Rough figures, taken from calculations and perturbed at random

* cubic Cu2O [Pn-3m, no. 224], H_{i}-Mg_{Cu} pair: approximate HSE (remark: the host may rearrange around Mg_Cu–H_i(+1)) complex binding energy for (Mg_{Cu}–H_{i}) (q = +1) from Mg_{Cu} (q = +1) + H_{i} (q = 0) (energy released on pairing) 0.85 eV
* zinc blende ZnTe [F-43m, no. 216], interstitial cobalt diffusion, +1 charge state, unpaired electrons: 2: approximate r²SCAN (remark: The search reached its limit of time before it had tried every likely hop, so a lower path is likelier than usual) 3D migration barrier 0.4 eV
* SiC [P63mc], H migration by the interstitial mechanism, 4H, charge +1: approximate r²SCAN migration barrier in the (0 0 1) plane 1 eV
* β-Ga2O3, Fe_{Ga}-F_{O} pair: approximate HSE trap depth E_c − E_t (+1/0) 1.33 eV
* β-Si3N4, O_{i}-V_{Si} pair: approximate HSE (remark: the host may rearrange around v_Si–O_i(-6); v_Si–O_i(-6) may not be converged; v_Si–O_i can rearrange into a lower defect; v_Si(-4) may not be converged; v_Si can rearrange into a lower defect; the host may rearrange around O_i(-2)) complex binding energy for (V_{Si}–O_{i}) (q = -6) from V_{Si} (q = -4) + O_{i} (q = -2) (energy released on pairing) -2.05 eV
* monoclinic HfO2 [P2_1/c, no. 14], interstitial manganese diffusion, +3 charge state, unpaired electrons: 4: approximate r²SCAN migration barrier in the (1 0 0) plane 3.04 eV
* MgO [Fm-3m], H migration by the interstitial mechanism, rock-salt, charge -1: approximate HSE 3D migration barrier 0.87 eV
* ZrO2 [P21/c], Co migration by the interstitial mechanism, monoclinic, charge +2, unpaired electrons: 1: approximate r²SCAN (remark: If the spin changes on the way, to 3 unpaired electrons, the barrier in r2SCAN could be as low as 2.90 eV; If the spin changes on the way, to 3 unpaired electrons, the barrier in HSE06 could be as low as 2.59 eV) migration barrier along [1 0 1] 3.09 eV
* w-AlN, Y_{Al}-Ti_{Al} pair: approximate HSE complex binding energy for (Ti_{Al}–Y_{Al}) (q = +1) from Ti_{Al} (q = +1) + Y_{Al} (q = 0) (energy released on pairing) 0.05 eV
* diamond cubic Si, Te_{Si}-Al_{Si} pair: approximate HSE complex binding energy for (Al_{Si}–Te_{Si}) (q = +1) from Al_{Si} (q = -1) + Te_{Si} (q = +2) (energy released on pairing) 1.68 eV
* h-BN [P6_3/mmc, no. 194], O_{N}-Mg_{B} pair: approximate HSE complex binding energy for Fermi energy at the valence band edge (energy released on pairing) 1.7 eV
* C54 TiSi2 [Fddd, no. 70], vacancy-mediated ruthenium diffusion on the titanium sublattice: approximate r²SCAN migration barrier along [0 1 1] 4.22 eV
* α-SnO, V_{O}-Y_{Sn} pair: approximate HSE (remark: Y_Sn–v_O(+1) has rearranged away from the named sites) complex binding energy for (Y_{Sn}–V_{O}) (q = +1) from Y_{Sn} (q = +1) + V_{O} (q = 0) (energy released on pairing) 0.31 eV
* wurtzite GaN [P63mc], Mn on Ga's site next to Si on Ga's site: approximate HSE trap level E_t − E_v (+2/+1) 0.48 eV
* zinc blende GaP [F-43m, no. 216], interstitial fluorine diffusion, -1 charge state: approximate r²SCAN 3D migration barrier 1.32 eV
* zinc-blende SiGe [F-43m], vacancy of Si next to interstitial F, an ordered alloy: approximate HSE (remark: v_Si–F_i(0) can rearrange into a lower defect; F_i can rearrange into a lower defect) complex binding energy for neutral defects (energy released on pairing) 1.84 eV
* HfSiO4 [I41/amd], La on Hf's site next to P on Si's site: approximate HSE trap depth E_c − E_t (+1/0) 7.69 eV
* α-Al2O3 [R-3c], Cl on O's site next to Zr on Al's site: approximate HSE trap level E_t − E_v (+1/0) 6.53 eV
* diamond-cubic C [Fd-3m, no. 227], interstitial silver diffusion, neutral, unpaired electrons: 3: approximate HSE (remark: If the spin changes on the way, to 1 unpaired electrons, the barrier in r2SCAN could be as low as 4.51 eV; If the spin changes on the way, to 1 unpaired electrons, the barrier in HSE06 could be as low as 4.36 eV) 3D migration barrier 6 eV
* cubic BAs [F-43m, no. 216], Si_{As}-C_{As} pair: approximate HSE complex binding energy for (C_{As}–Si_{As}) (q = -2) from C_{As} (q = -1) + Si_{As} (q = -1) (energy released on pairing) -0.44 eV
* ZB GaAs, Li_{i}-B_{Ga} pair: approximate HSE complex binding energy for neutral defects (energy released on pairing) -0.29 eV
* InGaZnO4 [P2/m], Li on Zn's site next to a vacancy of In, an ordered alloy: approximate HSE (remark: Li_Zn–v_In(0) can rearrange into a lower defect; the host may rearrange around Li_Zn–v_In(0); Li_Zn–v_In can rearrange into a lower defect; the host may rearrange around v_In(0)) complex binding energy for (Li_{Zn}–V_{In}) (q = 0) from Li_{Zn} (q = 0) + V_{In} (q = 0) (energy released on pairing) 0.77 eV
* monoclinic HfZrO4 [Pc, no. 7], Ta_{Hf}-La_{Hf} pair, chemically ordered alloy: approximate HSE trap level E_t − E_v (+1/0) 1 eV
* alpha-quartz GeO2 [P3_121, no. 152], P_{Ge}-N_{O} pair: approximate HSE complex binding energy for neutral defects (energy released on pairing) 3.29 eV